Surrogate-model predictions

| Formula | Method | Remark | Work of separation [J/m²] |
|---|---|---|---|
| P4/mmm BaNb7O9(001) on I4/mcm TiSb2(110) | ML-predicted r2SCAN+rVV10 | - | 1.03 |
| tetragonal KrF₂(101)/trigonal La₂O₂S(011̄1) junction | ML-predicted r2SCAN+rVV10 | - | 1.28 |
| cubic LaRh₂(111)/orthorhombic SiS₂(100) junction | ML-predicted r2SCAN+rVV10 | this method failed a lab check: work of separation | 1.94 |
| R-3m KErTe2(0001) on Pnma Sn2S3(001) | ML-predicted r2SCAN+rVV10 | - | 0.38 |
| Au(001) on SiC(10−10) (4H structure) | ML-predicted r2SCAN+rVV10 | this method failed its lab check | 2.62 |
| B1 ThSe(100)/tetragonal Mo₃B₂(110) junction | ML-predicted r2SCAN+rVV10 | - | 3.03 |
| P4/mmm NbRu(110) on P42/mnm ZnF2(100) | ML-predicted r2SCAN+rVV10 | this method failed a lab check: work of separation | 1.88 |
| Fd-3m NdMg2(100) on I-4 Ni3P(110) | ML-predicted r2SCAN+rVV10 | - | 2.72 |
| AgMg(110) on CaSnO3(001) (orthorhombic perovskite structure) | ML-predicted r2SCAN+rVV10 | this method failed a lab check: a work of adhesion's change between two substrates | 1.8 |
| cubic GaAs(110)/rhombohedral Cs₂O(0001) junction | ML-predicted r2SCAN+rVV10 | - | 0.31 |
| monoclinic NbSb₂(001)/rhombohedral LaSb₅O₁₂(101̄4) junction | ML-predicted r2SCAN+rVV10 | this method failed a lab check: work of separation | 2.57 |
| P63/mmc Ti2AlC(0001) on Pnma YCuS2(001) | ML-predicted r2SCAN+rVV10 | this method failed a lab check: work of separation | 2.43 |